# Estimates from a network trained on simulations for known or invented materials (not first-principles results)

ML-r2SCAN+rVV10 with HSE06 band edges gives Fm-3m CsH(111) covered by P6_3/mmc Nb2GaC(0001) (remark: this method failed a lab check) a Schottky barrier height for electrons of 2.17 eV.
ML-r2SCAN+rVV10 with HSE06 band edges gives Fd-3m Ge(100) covered by Fm-3m Cu(110) (remark: this method failed a lab check) a Schottky barrier height for electrons of 0.63 eV.
ML-r2SCAN+rVV10 with HSE06 band edges gives I4/mmm Ba2HfS4(110) covered by Pm-3m FeCo(110) (remark: this method failed a lab check) a Schottky barrier height for electrons of -0.45 eV.
ML-r2SCAN+rVV10 with HSE06 band edges predicts that Fm-3m PbS(111) covered by Fm-3m Cu(111), coincidence cell 4 (remark: this method failed a lab check) has a Schottky barrier height for electrons of 0.19 eV.
ML-r2SCAN+rVV10 with HSE06 band edges predicts that Fm-3m RbCl(110) covered by Pm-3m SrTl(110) (remark: this method failed a lab check) has a Schottky barrier height for electrons of 0.88 eV.
ML-r2SCAN+rVV10 with HSE06 band edges gives Fm-3m CaS(100) covered by P6_3/mcm Y5Si3(10-10) (remark: this method failed a lab check) a Schottky barrier height for electrons of 0.38 eV.
ML-r2SCAN+rVV10 with HSE06 band edges gives R-3m RbPrSe2(10-14) covered by Pm-3m ScAl3(100) (remark: this method failed a lab check; 4f levels left out) a Schottky barrier height for electrons of 0.48 eV.
ML-r2SCAN+rVV10 with HSE06 band edges predicts that I4/mcm Ir3Si(110) on Fm-3m NaCl(100), fit 2 (remark: this method failed a lab check) has a Schottky barrier height for electrons of 2.71 eV.
ML-r2SCAN+rVV10 with HSE06 band edges gives I4_1/amd NbBO4(110) covered by P6_3/mmc Re(10-10) (remark: this method failed a lab check) a Schottky barrier height for electrons of 0.51 eV.
ML-r2SCAN+rVV10 with HSE06 band edges gives I-42d CdSnP2(110) covered by Cmcm YSi(010) (remark: this method failed a lab check) a Schottky barrier height for electrons of 0.41 eV.
ML-r2SCAN+rVV10 with HSE06 band edges gives Fm-3m LaN(100) covered by Fm-3m Al(100) (remark: this method failed a lab check) a Schottky barrier height for electrons of -0.47 eV.
ML-r2SCAN+rVV10 with HSE06 band edges predicts that C2/c YNbO4(22-1) covered by P6_3/mmc Er(10-10) (remark: this method failed a lab check; 4f levels left out) has a Schottky barrier height for electrons of 0.61 eV.
ML-r2SCAN+rVV10 with HSE06 band edges predicts that Pnma SrIn2O4(100) covered by Im-3m K(110) (remark: this method failed a lab check) has a Schottky barrier height for electrons of -0.01 eV.
ML-r2SCAN+rVV10 with HSE06 band edges gives P3_121 BaZnO2(0001) covered by Pm-3m ThTe(110) (remark: this method failed a lab check) a Schottky barrier height for electrons of 0.24 eV.
ML-r2SCAN+rVV10 with HSE06 band edges gives C2/c BiVO4(010) covered by P-3m1 ZrTe2(0001) (remark: this method failed a lab check) a Schottky barrier height for electrons of 0.61 eV.
ML-r2SCAN+rVV10 with HSE06 band edges gives Pm-3m NdZn(100) on P-1 In4Sn3O12(100) (remark: this method failed a lab check; 4f levels left out) a Schottky barrier height for electrons of -0.92 eV.